Compound & Theory & Remark & E$_c$ − E$_F$ at the interface [eV] \\
\hline
GaP(100) covered by Ta$_2$B & ML-r2SCAN with HSE06 band edges & this method failed a lab check & 1.05 \\
Si(100) covered by Nb$_3$Te$_4$, with interfacial Pd & ML-r2SCAN with HSE06 band edges & this method failed a lab check & 0.53 \\
K on AlGaN2(000-1) & ML-r2SCAN with HSE06 band edges & this method failed a lab check & 3.31 \\
Ti3Pt5 on GaAs(110) & ML-r2SCAN with HSE06 band edges & this method failed a lab check & 0.55 \\
VPd2 on AlGaN2(10-10) & ML-r2SCAN with HSE06 band edges & this method failed a lab check & 1.80 \\
Zr2Pd on 4H-SiC(0001) & ML-r2SCAN with HSE06 band edges & this method failed a lab check & 1.12 \\
GaP(100) covered by HfIr$_3$ & ML-r2SCAN with HSE06 band edges & this method failed a lab check & 1.03 \\
3C-SiC(100) covered by Hf$_5$Si$_3$ & ML-r2SCAN with HSE06 band edges & this method failed a lab check & 0.42 \\
Ca2In on N-terminated diamond(001) & ML-r2SCAN with HSE06 band edges & this method failed a lab check & 3.50 \\
Ti5Si3 on GaN(10-10) & ML-r2SCAN with HSE06 band edges & this method failed a lab check & 0.72 \\
BAs(110) covered by TiCu$_2$Al & ML-r2SCAN with HSE06 band edges & this method failed a lab check & 1.42 \\
ZnO(0001) covered by TiNi$_2$Ga & ML-r2SCAN with HSE06 band edges & this method failed a lab check & -0.83 \\
AlGaN$_2$(0001) covered by MnSi & ML-r2SCAN with HSE06 band edges & this method failed a lab check & 1.64 \\
AlN(0001) covered by TiB & ML-r2SCAN with HSE06 band edges & this method failed a lab check & 2.92 \\
CuTe on CdS(0001) & ML-r2SCAN with HSE06 band edges & this method failed a lab check & 0.37 \\
ZnS(001) covered by Hf$_2$Au & ML-r2SCAN with HSE06 band edges & this method failed a lab check & 0.93 \\
Cd$_2$SeTe(110) covered by Hf$_2$Ga & ML-r2SCAN with HSE06 band edges & this method failed a lab check & -0.35 \\
3C-SiC(100) covered by V$_2$AlC & ML-r2SCAN with HSE06 band edges & this method failed a lab check & 0.30 \\
ZnO(000$\bar{1}$) covered by NiSi$_2$ & ML-r2SCAN with HSE06 band edges & this method failed a lab check & -0.07 \\
LaPd3 on InP(001) & ML-r2SCAN with HSE06 band edges & this method failed a lab check & 0.22 \\
AlN(10$\bar{1}$0) covered by IrSn & ML-r2SCAN with HSE06 band edges & this method failed a lab check & 3.12 \\
TiS on AlGaN2(10-10) & ML-r2SCAN with HSE06 band edges & this method failed a lab check & 1.44 \\
PtSn on 6H-SiC(000-1) & ML-r2SCAN with HSE06 band edges & this method failed a lab check & 0.99 \\
β-Ga$_2$O$_3$(100) covered by Hf$_2$Si & ML-r2SCAN with HSE06 band edges & this method failed a lab check & 0.07 \\
Si(111) covered by Mg$_2$Er & ML-r2SCAN with HSE06 band edges & this method failed a lab check; 4f levels left out & 0.27 \\
TiNi3 on AlN(0001) & ML-r2SCAN with HSE06 band edges & this method failed a lab check & 3.11 \\
3C-SiC(110) covered by ZrOs$_2$ & ML-r2SCAN with HSE06 band edges & this method failed a lab check & 0.50 \\
ZnO(0001) covered by ZrVSi & ML-r2SCAN with HSE06 band edges & this method failed a lab check & -0.79 \\
α-Ga$_2$O$_3$(0001) covered by Rh$_2$Ge & ML-r2SCAN with HSE06 band edges & this method failed a lab check & 1.52 \\
GaP(100) covered by ScRu & ML-r2SCAN with HSE06 band edges & this method failed a lab check & 0.95 \\
AlGaAs$_2$(001) covered by CaBi$_2$ & ML-r2SCAN with HSE06 band edges & this method failed a lab check & 0.84 \\
AlN(10$\bar{1}$0) covered by FeB$_4$ & ML-r2SCAN with HSE06 band edges & this method failed a lab check & 2.41 \\